Crystal, Symmetry, Theory, Reflectance (λ = 633 nm) [%]
Cd₃AgZn₂, P4/mmm, ML-DFT-r2SCAN, 84.4